Approximate values: calculated results with some random noise added.

Question: For the ZnSTe (93.75% Te)/MgSTe (43.75% Te) heterojunction grown on ZnTe(001), what is the valence band offset ΔE_v (positive if lower in MgS0.5625Te0.4375) in approximate HSE06 with spin–orbit coupling? Answer: about 0.78 eV.
The approximate HSE06 value of the E_b for neutral defects (energy released on pairing) for the vacancy-B pair (v_C–B_Si) in 4H-CSi (P6_3mc, #186) is 3.3 eV.
Going by approximate r²SCAN, the upper-bound migration barrier for 2D percolation within the (1 0 0) plane for diffusion of the Ta_Hf-v_Hf complex in monoclinic HfO2 (P2_1/c, #14, charge state -3) should be about 3.58 eV.
Next is InAs0.5625P0.4375/In0.8125Al0.1875As on InP0.75Sb0.25(001), where approximate HSE06 with spin–orbit coupling puts the conduction band offset ΔE_c (positive if lower in InAs0.5625P0.4375) at about 0.02 eV.
The approximate HSE06 functional places the E_b for Ge_Si^0 + Mg_Si^+ → (Ge_Si–Mg_Si)^+ (energy released on pairing) for the Mg-Ge pair (Mg_Si–Ge_Si) in alpha-quartz O2Si (remark: the host may rearrange around Ge_Si–Mg_Si(+1); the host may rearrange around Mg_Si(+1); a lower state of Mg_Si(+1) may be missing) at about 0.75 eV.
Our approximate HSE06 estimate of the (+/2+) CTL below the CBM for the La-Hf pair (La_Al–Hf_Al) in α-Al2O3 (R-3c, #167) is about 7.31 eV.
Next is the SiSn (12.5% Sn)/SiGe (53.125% Ge) heterojunction grown on Si(110), where approximate HSE06 with spin–orbit coupling puts the valence band offset ΔE_v (positive if lower in Si0.46875Ge0.53125) at about -0.01 eV.
The E_b for neutral defects (energy released on pairing) for the vacancy-S pair (v_O–S_O) in monoclinic Ga2O3, according to approximate HSE06, is -0.19 eV.
The entry for the Ti-N pair (Ti_Hf–N_O) in polar orthorhombic HfO2 (Pca2_1, #29) records the approximate PBE0 (+/3+) CTL above the VBM as 2.77 eV.
We consider a B-on-Si substitution (B_Si) in quartz (O2Si) (P3_221, #154), for which the approximate HSE06 (-/0) CTL below the CBM is about 6.4 eV.
For substitutional Ga on Ge or Si sites at the Si0.5Ge0.5/Si(110) interface (0.6 x 10^14 cm^-2) (remark: the alloy is an ordered stand-in), the interfacial segregation energy relative to bulk Si0.5Ge0.5 at the approximate r²SCAN level of theory is about -0.01 eV.
Based on approximate r2SCAN+rVV10, the ideal work of separation for Mo(110) on Pd-ended PdCoO2(0001) (delafossite structure) (remark: this method failed its lab check) is estimated at about 6.2 J/m^2.
Approximate r2SCAN+rVV10 with HSE06 band edges predicts the conduction band offset ΔE_c (positive if lower in GaO2H) for cubic PbS (100) grown on orthorhombic GaO2H (100) to be about -0.75 eV.
The E_seg,min obtained with approximate r²SCAN for Mn in Rh at 550 K is -0.2 eV.
